Predictions of a model fitted to DFT for known or invented materials (not simulated directly):

Calculations on the rhombohedral TeO3 (11-20)/cubic BaSnO3 (100) heterojunction with ML-r2SCAN+rVV10 with HSE06 band edges yield a valence band offset of TeO3 with respect to BaSnO3 of -1.7 eV.

With ML-r2SCAN with HSE06 band edges, we obtain for the O_i defect in ZnSO4·H2O [C2/c, monoclinic] (remark: further charges may be stable) an ε(+1/0) − E_v of 1.3 eV.

Calculations on AlCoLa2O6 [P21/c, monoclinic] (temp. 300 K) with ML-r2SCAN+U yield a lattice thermal conductivity without isotope scattering of 6 W/m-K.

Calculations on the (112) surface of CaSc2Mn8Sn3 [C2/m] with ML-RPBE yield an E_ads(H) from RPBE of -0.7 eV.